Estimates from a network trained on simulations.

Calculations on C$_{6}$H$_{8}$O$_{4}$Zn (P-1) with ML-HSE06 yield a high-frequency dielectric constant of 2.50.
With ML-HSE06, on the structure from r2SCAN+U, we obtain for MgPO$_{3}$ (P-1) a high-frequency dielectric constant of 2.64.
With ML-r2SCAN, we obtain for NaCuUS$_{3}$ (Cmcm) an optical dielectric constant calculated with r2SCAN of 6.49.
Calculations on KBa$_{2}$SiO$_{4}$F (P2$_{1}$/m) with ML-r2SCAN yield a high-frequency dielectric constant of 2.95.
Calculations on Ba$_{4}$Be$_{2}$Al$_{6}$O$_{3}$(BO$_{3}$)$_{8}$ (R32) with ML-r2SCAN yield a high-frequency dielectric constant of 2.46.
Calculations on HgCd4Se5 (R3m) with ML-r2SCAN yield an optical dielectric constant calculated with r2SCAN of 7.77.
Calculations on AuCrBr4 (Pbcn) with ML-HSE06 yield a high-frequency dielectric constant of 4.84.
Calculations on Bi$_{2}$GeS$_{4}$ (R-3m) with ML-r2SCAN yield a high-frequency dielectric constant of 14.6.
With ML-HSE06, we obtain for Ba2PuTaO6 (C2/m) a high-frequency dielectric constant of 4.50.
Calculations on BaSnAs$_{2}$ (C2/c) with ML-r2SCAN yield an optical dielectric constant calculated with r2SCAN of 10.1.
Calculations on KMo$_{3}$Si$_{2}$O$_{9}$ (Ama2) with ML-PBEsol+U yield a high-frequency dielectric constant of 4.19.
With ML-r2SCAN+U and HSE06, we obtain for ZnCoCr$_{4}$O$_{8}$ (Cm) a high-frequency dielectric constant of 4.52.
With ML-r2SCAN and r2SCAN+rVV10, we obtain for Tl$_{6}$I$_{3}$BrCl$_{4}$O (P2$_{1}$) a high-frequency dielectric constant of 5.07.
With ML-r2SCAN, we obtain for RbScTeSe (C2/m) an optical dielectric constant calculated with r2SCAN of 6.35.
With ML-r2SCAN, we obtain for C4H4O4Pb (P21/c) a high-frequency dielectric constant of 3.23.
Calculations on BeCdSe$_{2}$ (P3m1) with ML-r2SCAN yield an optical dielectric constant calculated with r2SCAN of 6.13.